Learned estimates of DFT results for possibly hypothetical materials (not first-principles results).

ML-r²SCAN+rVV10 run on monoclinic Cu₃Ga₃S₄Se₂ (C2) finished: hole mass = 0.8 m_e
ML-r²SCAN+rVV10 run on amorphous Te₇₇Ge₁₈Sb₅ (remark: a learned potential made the glass) finished: Young's modulus = 20 GPa
ML-hybrid DFT (HSE06) run on amorphous La₀.₆₃Si₀.₂₉Ti₀.₀₈O₀.₈₄N₀.₅₆ (remark: a learned potential made the glass) finished: predicted gap with tail states = 3.6 eV
ML-r²SCAN+U run on tetragonal strontium calcium manganese oxide (Sr₈Ca₂MnO₁₂) (P4₁) finished: bulk modulus = 96 GPa
ML-r²SCAN+rVV10 run on Tl2SrSnTe4 (I-42m), (111) surface finished: surface energy = 0.4 J/m2
ML-r²SCAN with HSE06 band edges run on monoclinic Sr₆Y₂ZnBi₈O₃₀ (C2), Mn substitutional on Y (remark: further charges may be stable) finished: transition level above valence band (0/-1) = 2.3 eV
an ML model of the study of a defect (r²SCAN, against HSE06's band edges) run on orthorhombic hafnium dioxide (Pnma), Co substitutional on Hf (remark: further charges may be stable) finished: defect's formation energy in mid-gap, under the growth that favours it = 1.6 eV
ML-r²SCAN+rVV10 with HSE06 band edges run on monolayer GaS on Ir(100) (remark: this method failed a lab check) finished: electron barrier = 1.0 eV
ML-hybrid DFT (HSE06) run on tetragonal cadmium vanadium oxide (CdV₄O₉) (P4/n), (001) surface, from the bulk band edges finished: ionization energy = 6.3 eV
ML-DFT (r2SCAN) run on triclinic palladium platinum germanide (Pd₂PtGe₆) (P1) finished: predicted band gap = 0.0 eV
ML-DFT (r2SCAN) run on ZrO₂ with a crystalline MoC overlayer, interfacial oxygen 2 nm⁻² (remark: a learned potential made the glass) finished: unrelaxed work of separation = 3.1 J/m²
ML-r²SCAN+rVV10 with HSE06 band edges run on triclinic Te₂O₃F₂ (P-1), C substitutional on O (remark: further charges may be stable) finished: transition level above valence band (+1/0) = 2.4 eV